Estimates only: a machine-learned model predicted what each named method would give, and no value below is a calculation or measurement. Some random noise has been added.

Evaluating the work of separation (relaxed separated slabs minus the joined interface, per unit area, with the impurity on its preferred side) for the Zn(0001)/NbB(111) (CrB structure) junction incorporating S at a coverage of 0.43 ML (remark: this method has passed no lab check, and failed one on pairs that react) with estimated r2SCAN+rVV10 gives about 0.7 J m-2.
According to estimated HSE06, the association energy for neutral defects (energy released on pairing) for P on Al's site next to interstitial Pt in theta-Al2O3 (C2/m) equals 2.15 eV.
This section concerns the first-neighbour pair formed by an added Al atom on top of the layer and one S atom adsorbed on the sheet in MoS2 monolayer, whose neutral complex binding energy in estimated HSE06 is 3.0 eV.
As for an interface between Nb3Sn (relaxed from COD 1523423) and Si(100) containing the Na interstitial (remark: an idealized interface), the segregation energy with estimated r2SCAN comes out at -1.7 eV.
This section concerns a complex of N in an interstitial position and F substituting for Si (N<sub>i</sub>–F<sub>Si</sub>) in zinc-blende SiGe (ordered alloy phase), whose pair binding energy (energy released on pairing) for neutral defects in estimated HSE06 is 2.5 eV.
Based on estimated HSE06, the binding energy (positive if they attract) (between neutral defects) for a defect pair of a substitutional Si impurity at the Te site and Co at an interstitial site in ZnTe is estimated at 2.9 eV.
Entry for the W(110)/Pd2Si(10-11) (Fe2P structure) interface after the addition of Cl impurities at 3.5e14 cm⁻² (remark: not checked against measurements): estimated r2SCAN work of separation after relaxation = 1.32 J m-2.
Estimated HSE06 | a defect pair of bismuth replacing oxygen and interstitial vanadium in cuprite (cuprous oxide) | binding energy (positive if they attract) (between neutral defects) | 1.86 eV
The binding energy of the complex (neutral pair from neutral constituents, positive means attraction) for a pair made of a native O interstitial and a Ge substitutional on Hf (Oᵢ–Ge_Hf) in hafnon (HfSiO₄), according to estimated HSE06, is 1.2 eV.
